In place of calculations or measurements, all entries below give a machine-learned model's estimate of what the named method would yield. Some random noise has been added.

Method: ML-predicted r²SCAN; property: relaxed separation work (lower of the values for leaving the impurity on the film or on the substrate); structure: an interface holding 0.60 ML of hydrogen between Ni (111) and Hf-terminated SrHfO3 (010) (remark: not checked against measurements); value: 0.5 J m-2.
The ML-predicted r2SCAN+rVV10 number for the relaxed interfacial work of separation of Na2O (111) covered first with a sheet density of 1.9e14 titanium atoms per cm² and then with Ir (111) (remark: this method failed a lab check: a work of adhesion's change between two substrates) is 1.3 J m-2.
Note on a cluster of three P and one Mg substituted next to a vacancy in α-Ge: overall cluster binding energy (all species neutral, positive when more stable than the fully separated parts) with ML-predicted HSE is 6.34 eV.
Applied to one magnesium atom in place of a host Si atom at an interface site in the CrGe (FeSi type)/Si (111) stack (remark: an idealized interface), ML-predicted r²SCAN gives the best-site segregation energy as -3.40 eV.
System: Ta (110) on AlF3 (10-10) with 3.3e14 atoms/cm² of boron where the two meet (remark: this method failed a lab check: a work of adhesion's change between two substrates); functional: ML-predicted r2SCAN+rVV10; relaxed separation work (lower of the values for leaving the impurity on the film or on the substrate): 1.2 J m-2.
The ML-predicted HSE data give the binding energy (positive if they attract) (between neutral defects) for the Pd_Si–Al_i center in zinc-blende Si0.5Ge0.5 (F-43m, an ordered alloy) as about 2.37 eV.
With the ML-predicted r²SCAN functional, the bulk-to-interface segregation energy for the B_Si substitutional defect sitting between the Lu film and the SiGe (001) surface (remark: an idealized interface) works out to -0.2 eV.
At the ML-predicted HSE level, the Eb for neutral pair from neutral constituents (isolated defects minus complex) for the Hf-Bi pair (HfIn–BiIn) in bixbyite In₂O₃ is 0.75 eV.
Going by ML-predicted r²SCAN, the segregation energy (negative when the best interface site is more stable than a site inside the semiconductor) for the a-TiO2/Si (001) interface with an extra nickel atom between lattice sites (remark: an idealized interface; a learned potential made the glass) should be -0.66 eV.
For a single boron atom replacing Ge at the plane of contact between PdSi and Ge (111) (remark: an idealized interface), the segregation energy per atom (most stable interface position minus a position inside the semiconductor) at the ML-predicted r²SCAN level of theory is -0.52 eV.
For the Al(Si)–N(Ge) complex in zinc-blende Si0.5Ge0.5 (ordered alloy), ML-predicted HSE gives the binding energy of the complex (neutral defects, energy released on pairing) as about 1.9 eV.
[ML-predicted r²SCAN] The interface segregation energy (lowest-energy interface site minus semiconductor bulk site) for a substitutional germanium atom placed at the TiIr (relaxed from COD 1523519)-on-Si (001) interface (remark: an idealized interface) is -0.20 eV.
The predicted neutral complex binding energy for one iron atom adsorbed on the sheet adjacent to rhenium at a site normally held by W in 1L WSe2, using ML-predicted HSE, is 1.86 eV.
The interfacial segregation energy (energy at the preferred interface site, taking the semiconductor interior as zero) for the PdIn/Ge (001) heterointerface hosting beryllium substituting for Ge (remark: an idealized interface), according to ML-predicted r²SCAN, is -0.8 eV.
The value we adopt for the ML-predicted HSE E_bind (neutral pair from neutral constituents, positive if bound) of the Br-Zr pair (BrGe–ZrGe) in zinc blende Si0.5Ge0.5 (ordered arrangement of the alloy atoms) is 1.43 eV.
The ML-predicted HSE binding energy E_b for neutral pair from neutral constituents (positive = bound) for the Na(Si)-W(Si) complex in Si₂N₂O (Cmc2₁) is 4.5 eV.
